This document contains no calculations or measurements, only machine-learned estimates of what each named method would give. Some random noise has been added.

Checked the ML-r2SCAN+rVV10 relaxed interfacial work of separation for the Cu(111)/rock salt-type CaO(001) interface after the addition of B impurities at 1.0e15 cm⁻² (remark: this method failed a lab check: a work of adhesion's change between two substrates) and got 1.6 J/m².
ML-r2SCAN puts the best-site segregation energy (interface minus semiconductor interior) for a single Cr interstitial where Er5Si3 meets Si(001) (remark: an idealized interface) at -2.2 eV.
Going by ML-r2SCAN, the energy of segregation (dopant at the optimal interface site minus dopant in the semiconductor) for an interface between Er and Si(111) containing C at a site normally held by Si (remark: an idealized interface) should be -0.7 eV.
Modelling Na(110) in contact with TiO2-ended cubic perovskite-type SrTiO3(001) across an interface containing 1.2e15 Mn atoms per square centimetre (remark: this method failed a lab check: a work of adhesion's change between two substrates) with ML-r2SCAN+rVV10, one finds that the relaxed film-substrate work of separation is 1.5 J/m².
The ML-HSE06 prediction for the pairing energy (isolated neutral defects minus neutral pair, positive if bound) of one Ta atom in an interstitial position next to the As-on-N substitution in bulk hexagonal BN is 0.6 eV.
The ML-HSE06 result for the neutral-pair binding energy of Te on the Ge sublattice directly beside Al at an interstitial site in Ge is 1.0 eV.
The ML-HSE06 value of the neutral-pair binding energy for a defect pair in zinc-blende ZnTe with Mo at a site normally held by Zn next to the V_Te defect is 0.23 eV.
Our ML-HSE06 estimate of the defect-pair binding energy for a single O atom replacing As and one O atom in an interstitial position in adjacent positions in the BAs (F-43m) lattice (remark: all defects neutral) is 3.28 eV.
For reference, the ML-HSE06 neutral-pair binding energy (positive when the pair is more stable than its separate neutral parts) for diamond containing La substituting for C and an interstitial Na atom as nearest neighbours is 4.6 eV.
ML-HSE06 predicts the pair binding energy (neutral charge states, negative if unbound) for the Zr_i defect and a substitutional Hf atom in adjacent positions in the Si lattice to be about 1.3 eV.
The ML-HSE06 number for the pairing energy (isolated neutral defects minus neutral pair, positive if bound) of monolayer MoSe2 containing Ru at a site normally held by Mo and Si at a site normally held by Se as nearest neighbours is about 0.7 eV.
If you need the binding energy (neutral pair relative to its separate neutral parts, positive if bound) for a complex of Te substituting for O and a single C atom replacing O at nearest-neighbour separation in Si2N2O (Cmc21), ML-HSE06 gives about 0.7 eV.
The short answer is that the ML-r2SCAN interfacial dopant segregation energy for the As-on-Si substitution at the Sc3Si5/SiGe(110) interface (remark: an idealized interface) is -1.8 eV.
With ML-HSE06, the pair binding strength (energy by which the neutral pair lies below its separate neutral constituents) for Ni on a host lattice site immediately neighbouring substitutional Cd on the Ge site in Ge (Fd-3m) is 0.7 eV.
With exchange and correlation described by ML-HSE06, the pair stabilization energy (energy saved by combining two neutral defects into a neutral complex) for SiGe (F-43m) containing one Zr atom in place of a host Ge atom and the Hf interstitial as nearest neighbours is 2.25 eV.
This section concerns the Mo(110)/zircon-type ScPO4(100) interface with an amount of O equivalent to 0.55 ML (remark: not checked against measurements), whose relaxed separation work (lower of the values for leaving the impurity on the film or on the substrate) in ML-r2SCAN is 0.58 J/m2.
The ML-HSE06 result for the neutral complex binding energy of an interstitial Sc atom next to the Ru_i defect in SiGe, ordered as zinc blende (the real alloy is random) is 1.48 eV.
